At the ML-r2SCAN shifted to the HSE06 gap level, AsGaMnO6 [P-31c] shows a refractive index at 589 nm (along c) of 2.31.
According to ML-r2SCAN+U shifted to the HSE06 gap, AlTaO4 [#119] has a refractive index at 589 nm (along c) of 1.99.
According to ML-r2SCAN+rVV10 shifted to the HSE06 gap, Cs3Ba4H9I8 [#140] has a refractive index at 589 nm (along c) of 1.88.
At the ML-r2SCAN shifted to the HSE06 gap level, PrSeF [#129] shows a refractive index at 589 nm (along c) of 2.48.
At the ML-r2SCAN shifted to the HSE06 gap level, Tl2MgS2 [#72] shows a refractive index at 589 nm (along c) of 3.00.
At the ML-r2SCAN shifted to the HSE06 gap level, La2Mo3O12 [Pbcn] shows a refractive index at 589 nm (along c) of 1.81.
At the ML-r2SCAN shifted to the HSE06 gap level, BeTlF4 [#140] shows a refractive index at 589 nm (along c) of 1.68.
According to ML-r2SCAN shifted to the HSE06 gap, Sr3GaCNI2 [#62] has a refractive index at 589 nm (along c) of 2.42.
According to ML-r2SCAN shifted to the HSE06 gap, LiSrAs [#62] has a refractive index at 589 nm (along c) of 3.27.
At the ML-r2SCAN+rVV10 shifted to the HSE06 gap level, C10H6S4Cl2HgN2 [#117] shows a refractive index at 589 nm (along c) of 2.00.
According to ML-r2SCAN+rVV10 shifted to the HSE06 gap, Rb2BaCaAs2 [#115] has a refractive index at 589 nm (along c) of 2.96.
According to ML-r2SCAN+rVV10 shifted to the HSE06 gap, Pb2AgKCl4 [#70] has a refractive index at 589 nm (along c) of 2.15.
According to ML-r2SCAN+rVV10 shifted to the HSE06 gap, KAg2Cd2F7 [I4/mmm] has a refractive index at 589 nm (along c) of 1.61.
According to ML-r2SCAN shifted to the HSE06 gap, RbCrSe2 [R-3m] has a refractive index at 589 nm (along c) of 2.75.
At the ML-r2SCAN+rVV10 shifted to the HSE06 gap level, Ba3Bi2TeSe4S [#166] shows a refractive index at 589 nm (along c) of 3.60.
At the ML-r2SCAN+rVV10 shifted to the HSE06 gap level, C3H10CdCl3N [#62] shows a refractive index at 589 nm (along c) of 1.69.
At the ML-r2SCAN shifted to the HSE06 gap level, RbCdGaF6 [#149] shows a refractive index at 589 nm (along c) of 1.40.
At the ML-r2SCAN shifted to the HSE06 gap+SOC level, Cs2AgTaTe4 [#5] shows a refractive index at 589 nm (along c) of 2.89.
According to ML-r2SCAN shifted to the HSE06 gap, Na4SbPu3Se8 [#166] has a refractive index at 589 nm (along c) of 2.54.
According to ML-r2SCAN shifted to the HSE06 gap, Cs2Bi4O7 [#162] has a refractive index at 589 nm (along c) of 2.12.
According to ML-r2SCAN+rVV10 shifted to the HSE06 gap, YUSe4 [P2/m] has a refractive index at 589 nm (along c) of 3.07.
At the ML-r2SCAN+U shifted to the HSE06 gap level, FePtInO5 [#3] shows a refractive index at 589 nm (along c) of 2.58.
According to ML-r2SCAN+U shifted to the HSE06 gap, BaSSeO6 [#163] has a refractive index at 589 nm (along c) of 1.84.
According to ML-r2SCAN+rVV10 shifted to the HSE06 gap, KPrSe2 [R-3m] has a refractive index at 589 nm (along c) of 2.32.
According to ML-r2SCAN shifted to the HSE06 gap, CuHgScF6 [#163] has a refractive index at 589 nm (along c) of 1.65.
At the ML-r2SCAN shifted to the HSE06 gap level, MgLa4Si3O13 [#4] shows a refractive index at 589 nm (along c) of 1.83.
At the ML-r2SCAN+U shifted to the HSE06 gap level, Ba3Na4CaCr8F36 [P-1] shows a refractive index at 589 nm (along c) of 1.53.
At the ML-r2SCAN shifted to the HSE06 gap+SOC level, RbCaYBr6 [#163] shows a refractive index at 589 nm (along c) of 1.73.
At the ML-r2SCAN+rVV10 shifted to the HSE06 gap level, Ac2CdBr8 [#12] shows a refractive index at 589 nm (along c) of 2.00.
According to ML-r2SCAN shifted to the HSE06 gap, RbPa(PO4)2 [P-3] has a refractive index at 589 nm (along c) of 1.69.
At the ML-r2SCAN shifted to the HSE06 gap level, Rb3GeF7 [Cmc21] shows a refractive index at 589 nm (along c) of 1.42.
According to ML-r2SCAN shifted to the HSE06 gap, Rb3La(BO3)2 [P-3m1] has a refractive index at 589 nm (along c) of 1.66.